Calculated results with some random noise added

Hf0.5Zr0.5O2 in hafnia's polar orthorhombic form, with Hf and Zr in alternate (001) planes, complex of carbon replacing an oxygen atom and yttrium at a zirconium site
functional: approximate HSE06
remark: the host may rearrange around C_O–Y_Zr(+3)
transition level above valence band (+3/+2): 2.35 eV

silicon, empty Si lattice site and Te occupying one Si site on neighbouring sites
functional: approximate HSE06
remark: at or just beyond a band edge in HSE06
energy of the +2/+1 transition above the valence band top: -0.06 eV

4H-SiC, C on Si's site next to interstitial H
functional: approximate HSE06
transition level above valence band (0/-1): 2.79 eV

monoclinic HfO2, La-on-Hf substitution as a nearest neighbour of Ba at a site normally held by Hf
functional: approximate HSE06
remark: the host may rearrange around Ba_Hf–La_Hf(-1)
thermodynamic -1/-3 level above the valence band: 1.98 eV

h-BN [P63/mmc], B on the N sublattice and one Mg atom in place of a host B atom side by side
functional: approximate HSE06
remark: B_N–Mg_B(-3) has rearranged away from the named sites; B_N–Mg_B(-3) may not be converged
transition level for -1/-3 relative to the VBM: 5.79 eV

β-Ga2O3, Ga vacancy
functional: approximate HSE06
remark: v_Ga(+1) can rearrange into a lower defect; the host may rearrange around v_Ga(+1); v_Ga can rearrange into a lower defect
thermodynamic charge transition level (+1/-1) from the valence band: 1.67 eV

hafnon, HfSiO4, F on the O site next to P at a Si site
functional: approximate HSE06
remark: some electrons of F_O–P_Si(-6) may be the host's own; F_O–P_Si(-6) may not be converged; the host may rearrange around F_O–P_Si(-6)
-4/-6 thermodynamic level (from VBM): 6.98 eV

rutile GeO2, vacant Ge site beside a Sb atom occupying a Ge site
functional: approximate HSE06
remark: the host may rearrange around Sb_Ge–v_Ge(+1); the host may rearrange around Sb_Ge–v_Ge(0)
location of ε(+1/0) above the valence band edge: 1.19 eV